# Learned estimates of DFT results

ML-r2SCAN+rVV10 on a learned potential's paths predicts that migration of the Ti vacancy in AlTi2Se4 (#12) (path: the easiest) has a migration energy ΔEm of 1.32 eV.
ML-r2SCAN+rVV10 gives monolayer WSSe (S side down) on TaN(100) an ideal work of separation (unrelaxed) of 1.47 J m⁻².